Estimated by a model fitted to DFT

[ML-estimated r2SCAN+rVV10] Rh(111) on YVO4(100) (zircon structure) (remark: this method failed a lab check: a work of adhesion's change between two substrates): separation work = 1.11 J/m2
[ML-estimated r2SCAN+rVV10] orthorhombic YAlO3(001) with a hexagonal NbB2(0001) overlayer (remark: this method failed a lab check: work of separation): ideal work of separation (W_sep) = 2.21 J/m2
[ML-estimated r2SCAN+rVV10] P-3m1 Ta2C(01-11) on Pm-3m TmAu(110): ideal work of separation (W_sep) = 2.87 J/m2
[ML-estimated r2SCAN+rVV10] Mg(0001)/WO3(−101) (remark: this method failed a lab check: a work of adhesion's change between two substrates): separation work = 1.66 J/m2
[ML-estimated r2SCAN+rVV10] tetragonal NbPd3(001) with an orthorhombic TiSi(110) overlayer: ideal work of separation (W_sep) = 3.72 J/m2
[ML-estimated r2SCAN+rVV10] cubic Ba3SnO(111) with a tetragonal PdHg(101) overlayer: ideal work of separation (W_sep) = 1.79 J/m2
[ML-estimated r2SCAN+rVV10] tetragonal V3B2(110) with a hexagonal Ta4AlC3(0001) overlayer: ideal work of separation (W_sep) = 5.81 J/m2
[ML-estimated r2SCAN+rVV10] TiAl(101)/HfGeO4(001) (remark: this method failed a lab check: a work of adhesion's change between two substrates): separation work = 2.82 J/m2
[ML-estimated r2SCAN+rVV10] tetragonal Ba2ZrO4(001) with a cubic CuI(100) overlayer: ideal work of separation (W_sep) = 0.77 J/m2
[ML-estimated r2SCAN+rVV10] rhombohedral CdCl2(0001) with a hexagonal Co(10-11) overlayer (remark: this method failed a lab check: work of separation): ideal work of separation (W_sep) = 0.24 J/m2
[ML-estimated r2SCAN+rVV10] rock-salt CdO(100) with an orthorhombic TlI(001) overlayer: ideal work of separation (W_sep) = 0.51 J/m2
[ML-estimated r2SCAN+rVV10] trigonal SrMg2As2(10-11) with an orthorhombic Fe3C(010) overlayer (remark: this method failed a lab check: work of separation): ideal work of separation (W_sep) = 1.3 J/m2